Formula & Space group & System & Method & Remark & Result \\
\hline
Fr₂NaScBr₆ & Fm-3m & - & ML-HSE & - & estimated E_gap 4.52 eV \\
PtAg₂Au₂ & P-1 & - & ML-r²SCAN & - & ħω_p 6.06 eV \\
ZnAu2F8 & P21/c & - & ML-r²SCAN & - & estimated E_gap 2.29 eV \\
Fe3Si3Ge2Mo2Ir5Pt5 & F-43m & (110) surface & ML-r²SCAN & - & specific surface energy 1.92 J m⁻² \\
TbMn₄BeGaCu₄ (111) surface & F-43m & - & an ML model of the study of adsorption in HSE06 (starting from r2SCAN's structures) & - & adsorption energy E_ads of S at the HSE06 level -2.73 eV \\
In₀.₃₁₂₅Ga₀.₆₈₇₅As₀.₃₇₅Sb₀.₆₂₅/AlₓGa₁₋ₓSb (x = 0.8125) heterojunction, coherently strained to (001)-oriented In₀.₂₅Al₀.₇₅Sb & - & - & ML-HSE06 + spin-orbit coupling & this method failed a lab check & conduction band lineup (Al₀.₈₁₂₅Ga₀.₁₈₇₅Sb measured from In₀.₃₁₂₅Ga₀.₆₈₇₅As₀.₃₇₅Sb₀.₆₂₅) 1.01 eV \\
hafnium diboride/silicon(110) Schottky contact, with Ga segregated at the interface & - & - & ML-r2SCAN with HSE06 band edges & this method failed a lab check & Ec − EF at the interface 0.49 eV \\
BaB₄ & P4/mbm & - & ML-r²SCAN & - & resistivity ρ at 300 K 35.4 μΩ cm \\
Al6ON5H & Cc & (010) surface & ML-r2SCAN+rVV10 & - & specific surface energy 2.37 J m⁻² \\
AgBSe₂ & Pna2₁ & - & ML-HSE & - & static k value 9.1 \\
Pm-3m SrMg(100) on Fm-3m potassium bromide (100) & - & - & ML-r2SCAN+rVV10 with HSE06 band edges & this method failed a lab check & Ec − EF at the interface 0.82 eV \\
LiCu2F5 & Cmcm & - & ML-r²SCAN & - & hole effective mass 7.0 m_e \\